Surrogate-model predictions

Compound; Functional; Remark; Result
Im-3m Fe(110) on Fddd RuAl2(001); estimated r2SCAN+rVV10; this method failed a lab check: work of separation; work of separation (WoS) 4.16 J m-2
NaF(100) on TaON(100); estimated r2SCAN+rVV10; -; work of separation (WoS) 0.35 J m-2
Nb₂C(100) on Ag(110); estimated r2SCAN+rVV10; -; work of separation (WoS) 2.69 J m-2
CoF₂(110) on CuInO₂(011̄2); estimated r2SCAN+rVV10; -; work of separation (WoS) 0.78 J m-2
CrN(100) on ThOSe(001); estimated r2SCAN+rVV10; -; work of separation (WoS) 0.67 J m-2
Ti₂AlN(0001) on cubic CdSe(111)A; estimated r2SCAN+rVV10; this method failed a lab check: work of separation; work of separation (WoS) 2.73 J m-2
Pm-3m Pd3Sn(100) on Cmce Ga(111); estimated r2SCAN+rVV10; -; work of separation (WoS) 3.58 J m-2
BaMoO₃(110) on LiF(100); estimated r2SCAN+rVV10; this method failed a lab check: work of separation; work of separation (WoS) 0.45 J m-2
interface between V(110) and NiSi(111); estimated r2SCAN+rVV10; this method has passed no lab check, and failed one on pairs that react; interfacial cleavage energy 4.56 J m-2
TaIr₃(110) on orthorhombic CaSnO₃(001); estimated r2SCAN+rVV10; this method failed a lab check: work of separation; work of separation (WoS) 3.18 J m-2
CoPt(100) on CuMnAs(100); estimated r2SCAN+rVV10; -; work of separation (WoS) 3.57 J m-2
Nb₃Se₄(101̄0) on CdCl₂(0001); estimated r2SCAN+rVV10; this method failed a lab check: work of separation; work of separation (WoS) 0.49 J m-2